Surrogate-model predictions

Compound	Space group	System	Functional	Remark	Result
α-quartz SiO$_2$	#154	Li-N pair (Li$_{\mathrm{Si}}$–N$_{\mathrm{O}}$)	ML-estimated hybrid DFT (HSE06)	shallow levels aren't counted	E$_{CBM}$ - E(+/0) 5.77 eV
β-Ga2O3	C2/m	Sr on Ga's site next to Ti on Ga's site	estimated hybrid DFT (HSE06)	shallow levels aren't counted	E(+/0) - E$_{VBM}$ 0.6 eV
4H-SiC	-	Ag-O pair (Ag$_{\mathrm{Si}}$–O$_{\mathrm{C}}$)	ML-hybrid DFT (HSE06)	-	E$_b$ for Ag$_{\mathrm{Si}}^{-}$ + O$_{\mathrm{C}}^{2+}$ ⇌ (Ag$_{\mathrm{Si}}$–O$_{\mathrm{C}}$)$^{+}$ (positive = bound) 2.68 eV
wurtzite AlN	P63mc	Re on Al's site next to Si on N's site	surrogate hybrid DFT (HSE06)	shallow levels aren't counted	E(3+/2+) - E$_{VBM}$ 0.86 eV
Ge	-	Sb–vacancy pair moving on the Ge sublattice, charge state +1	surrogate DFT (r2SCAN)	-	migration barrier 0.96 eV
cubic In$_2$O$_3$	-	Ga-Li pair (Ga$_{\mathrm{O}}$–Li$_{\mathrm{i}}$)	estimated hybrid DFT (HSE06)	-	E$_b$ for Ga$_{\mathrm{O}}^{5+}$ + Li$_{\mathrm{i}}^{+}$ ⇌ (Ga$_{\mathrm{O}}$–Li$_{\mathrm{i}}$)$^{6+}$ (positive = bound) -1.18 eV
GeO$_2$	#152	interstitial Mo diffusion, α-quartz, charge state +2	ML-predicted DFT (r2SCAN)	-	migration barrier 1.3 eV
HfO$_2$	#14	interstitial Ag diffusion, monoclinic, charge state 0	ML-DFT (r2SCAN)	-	migration barrier 2.13 eV